Machine-learning estimates, not calculations

w-AlN, interstitial H atom immediately neighbouring Fe on the Al sublattice by estimated HSE06 (remark: shallow levels aren't counted) -> location of ε(+1/0) above the valence band edge 1.98 eV
θ-Al2O3 [C2/m], substitutional magnesium on the aluminum sublattice next to magnesium in place of one aluminum atom by ML-HSE06 -> binding energy (attraction positive) for Mg_Al(-1) + Mg_Al(-1) → Mg_Al–Mg_Al(-2) -0.52 eV
4H-SiC, complex of substitutional Ge on the Si sublattice and Li on the C site by estimated HSE06 (remark: shallow levels aren't counted) -> +2/+1 thermodynamic level below the CBM 2.65 eV
rutile GeO2 [P42/mnm], interstitial Li next to Be on the Ge sublattice by estimated HSE06 (remark: shallow levels aren't counted) -> ε(+1/0) above the valence band maximum 0.44 eV